About these data: all values are estimated by a machine-learned model of the named method and are neither calculated nor measured. Some random noise has been added.

Within surrogate HSE06, the neutral-state binding energy for a single F atom replacing Ge and a single Bi atom replacing Si in adjacent positions in the SiGe (F-43m) lattice comes to 2.1 eV.
The pairwise binding energy obtained with surrogate HSE06 for a complex of the C_Te substitutional defect and interstitial Pd at nearest-neighbour separation in CdTe (F-43m) (remark: all defects neutral) is 1.1 eV.
Surrogate HSE06 neutral-pair binding energy (positive when the pair is more stable than its separate neutral parts) for Sc at an interstitial site directly beside the Sb_N substitutional defect in Si3N4 (P63/m): -0.68 eV.
In surrogate r2SCAN, the bulk-to-interface transfer energy (dopant energy at the best interface site minus that in the semiconductor) associated with the C_i defect in the interfacial region of PtGe/Si(001) (remark: an idealized interface) is about -2.3 eV.
The pair binding energy (neutral charge states, negative if unbound) that surrogate HSE06 assigns to InP (F-43m) with the Ga-on-In substitution sitting right next to Zr at an interstitial site is 0.63 eV.
Surrogate HSE06 pairwise binding energy for an extra O atom between lattice sites directly beside substitutional Ga in diamond (remark: all defects neutral): 2.2 eV.
The surrogate HSE06 data give the defect binding energy (pair and separate parts all uncharged, positive means bound) for the Sc_i defect paired with substitutional Sr at nearest-neighbour distance in silicon as about 2.8 eV.
For the binding energy (separated minus paired, all defects neutral) for the nearest-neighbour configuration of the Pd_i defect and an interstitial Pd atom in zinc-blende GaAs, the surrogate HSE06 value is about 1.02 eV.
Using surrogate r2SCAN+rVV10, we find that the relaxed work of adhesion for TiN(110) (rock salt structure) coated with Ag(001), with Mg at 4.0 atoms per nm² at the boundary (remark: this method has passed no lab check, and failed one on pairs that react) is about 2.0 J/m².
Within the surrogate HSE06 approximation, the binding energy (cost of moving the two defects far apart, all species neutral) for Ag on the Ge sublattice and Br at a site normally held by Ge in adjacent positions in the SiGe, ordered as zinc blende (the real alloy is random) lattice takes the value 1.3 eV.
